Output of a DFT surrogate for real and hypothetical materials (not first-principles results).

* BeCr4Fe3Si3C [P2/m], (001) surface: ML-DFT-r2SCAN surface energy σ 2.18 J/m^2
* Cr3Ge/4H-SiC(000-1) Schottky junction: ML-r²SCAN with HSE06 band edges (remark: this method failed a lab check) Schottky barrier Φn 1.41 eV
* Ce4TiBi2Te3O12 [P1]: ML-DFT-r2SCAN effective mass of electrons 5.1 m_e
* RhO2/Si(111) Schottky junction: ML-r²SCAN with HSE06 band edges (remark: this method failed a lab check) Schottky barrier Φn 0.54 eV
* YAg/diamond(111) Schottky junction: ML-r²SCAN with HSE06 band edges (remark: this method failed a lab check) Schottky barrier Φn 4.18 eV
* La2O2Te [I4/mmm], Mg on La's site: ML-r²SCAN with HSE06 band edges (remark: further charges may be stable) acceptor ionization energy (0/-1) 0.01 eV
* BeAu/Si(111) Schottky junction, with Pt segregated at the interface: ML-r²SCAN with HSE06 band edges (remark: this method failed a lab check) Schottky barrier Φn 0.67 eV
* β-Ga2O3/β-Al1.25Ga0.75O3 on β-Al0.75In0.25GaO3(010): an ML model of a dielectric-dependent hybrid + spin-orbit coupling (remark: this method failed a lab check) VBO (first layer relative to the second layer) 0.07 eV
* Np2GeSi3 [C2221], (101) surface: ML-DFT-r2SCAN surface energy σ 1.13 J/m^2
* interface between HfNb and a-SiO2: ML-DFT-r2SCAN (remark: a learned potential made the glass) ideal work of separation with unrelaxed surfaces 3.03 J/m^2
* orthorhombic La3As4 [Cmcm, no. 63]: ML-DFT-r2SCAN G 35.7 GPa
* SrLaAg [Pmma]: ML-DFT-r2SCAN Drude plasma frequency 2.50 eV
* Ru2B3/CdTe(110) Schottky junction: ML-DFT-r2SCAN interface energy 1.32 J/m^2
* amorphous tantalum bismuth titanium oxide (Bi/(Ta+Bi+Ti) = 0.33, Ti/(Ta+Bi+Ti) = 0.13): ML-r²SCAN+rVV10 (remark: a learned potential made the glass) formation energy -2.64 eV/atom
* monoclinic NiTi2NbN4 [Cm, no. 8]: ML-DFT-r2SCAN predicted Eg 0.00 eV
* monoclinic Ba4SeI3 [P2/c, no. 13]: ML-r²SCAN+rVV10 bulk modulus B0 27.1 GPa
* In0.25Al0.75As0.6875Sb0.3125/Ge0.71875Si0.28125 interface grown on Ge0.9Sn0.1(001): ML-HSE06 + spin-orbit coupling (remark: this method failed a lab check) CBO (second layer relative to the first layer) -0.50 eV
* rhombohedral MgBeSe2 [R3m, no. 160], Se-site vacancy (V(Se)): ML-DD-RSH-CAM (remark: further charges may be stable) acceptor ionization energy (0/-1) 3.68 eV
* (201)-oriented orthorhombic La2Ir surface [Pnma, no. 62]: ML-DFT-r2SCAN surface energy σ 0.73 J/m^2
* single-layer WSi2N4 supported on NbN(100): ML-r²SCAN+rVV10 work of separation without relaxation 0.57 J/m^2
* orthorhombic Sn5Ru6 [Cmmm, no. 65]: ML-DFT-r2SCAN G 73 GPa
* tetragonal Ba2CoGe2PdO8 [I-4m2, no. 119]: ML-DFT-r2SCAN heat of formation -1.97 eV/atom
* triclinic C3H4KN9O3 [P-1, no. 2]: ML-r²SCAN+rVV10 effective mass (holes) 13.2 m_e
* amorphous silicon tantalum oxide (Si0.83Ta0.17O2.085): ML-DFT-r2SCAN (remark: a learned potential made the glass) formation energy -2.93 eV/atom
* cubic ordered Al0.5In0.5 [P213, no. 198], paired Al-on-In and In-on-Al antisites, charge: 0: ML-DFT-r2SCAN total energy change on exchanging the positions of two nearby atoms 0.22 eV
* amorphous SiO2/HfO2 with a mixed-oxide dipole layer (75% La, 25% Ta): ML-DFT-r2SCAN (remark: a learned potential made the glass; this method failed a lab check; the HfO2 is largely crystalline) change in threshold voltage -0.501 V
* single-layer HfS2 supported on Ag(110): ML-r²SCAN+rVV10 with HSE06 band edges (remark: this method failed a lab check) Schottky barrier Φn 0.23 eV
* cubic Ba3BiI3 [Pm-3m, no. 221]: ML-DFT-HSE06 predicted Eg 1.33 eV
* Pt4Cu5Zn [P4/m]: ML-DFT-r2SCAN (remark: without LO-TO splitting) top zone-centre optical mode 242 cm-1
* amorphous silicon lanthanum oxide (La/(Si+La) = 0.45): ML-DFT-r2SCAN (remark: a learned potential made the glass) formation energy -3.32 eV/atom
* Cs2NaLi3As2 [Pm]: ML-DFT-HSE06 high-frequency dielectric constant ε∞ 5.70
* R-3m NaLuS2(0001) on a F-43m SiC(100) substrate, lattice match 2: ML-r²SCAN+rVV10 (remark: this method failed a lab check) work of separation per unit area 0.87 J/m^2